ML estimates (not first-principles results)

[ML-r²SCAN+rVV10] PbGe2Te4 (space group C2/m, monoclinic), (20-1) slab: E_surf = 0.24 J/m^2
[ML-r²SCAN+rVV10 with HSE06 band edges] rhombohedral bismuth triiodide (0001) deposited on tetragonal AlInAs2(100) [zincblende (110)]: VBO (BiI3 − AlInAs2) = -1.61 eV
[ML-r²SCAN+rVV10] 1L platinum disulfide in contact with aluminum(110): unrelaxed separation energy per unit area = 1.01 J/m^2
[ML-DFT-r2SCAN] ScMgHgCuTe4 (space group I-4, tetragonal): r2SCAN-calculated ε_inf = 8.4